Estimated by a model fitted to DFT

According to estimated HSE06, substitutional Fe on the Al site adjacent to an extra C atom between lattice sites in wurtzite AlN in P63mc has a binding energy (positive if they attract) (between neutral defects) of 1.06 eV.
At the ML-estimated HSE06 level, the C_In substitutional defect as a nearest neighbour of the Al-on-In substitution in c-In2O3 (remark: shallow levels aren't counted) shows a +3/+2 thermodynamic level below the CBM of 2.39 eV.
According to estimated HSE06, chlorine substituting for selenium paired with zirconium at a zinc site in zinc-blende ZnSe in F-43m (remark: shallow levels aren't counted) has a +2/+1 level, VBM-referenced of 1.28 eV.
At the estimated HSE06 level, Mo on B's site next to Na on B's site in cubic BAs in F-43m shows a fixed-charge binding energy for Mo_B(+1) + Na_B(0) → Mo_B–Na_B(+1) of 1.52 eV.